Surrogate-model predictions

Pm-3m ThTe(110) on P63/mmc Nb4AlC3(0001) by estimated r²SCAN+rVV10 -> work of separation 2.7 J/m²
Re(0001)/TaC(110) (rock salt type) by estimated r²SCAN+rVV10 (remark: this method has passed no lab check, and failed one on pairs that react) -> work of separation 5.6 J/m²
LaS(100) grown on Ta2Ni(110) by estimated r²SCAN+rVV10 -> work of separation 2.8 J/m²
Mg(10-10) grown on CaGeN2(110) by estimated r²SCAN+rVV10 (remark: this method failed a lab check: work of separation) -> work of separation 1.3 J/m²
Sn(100)/CaWO4(001) (scheelite type) by estimated r²SCAN+rVV10 (remark: this method failed a lab check: a work of adhesion's change between two substrates) -> work of separation 0.3 J/m²
Al(001)/K-terminated KMgF3(001) (cubic perovskite type) by estimated r²SCAN+rVV10 (remark: this method failed a lab check: a work of adhesion's change between two substrates) -> work of separation 0.3 J/m²
La4Ti3O12(01-12) grown on BaSb2O6(11-20) by estimated r²SCAN+rVV10 -> work of separation 1.3 J/m²
YB2(10-11) grown on PtAl(100) by estimated r²SCAN+rVV10 -> work of separation 3.1 J/m²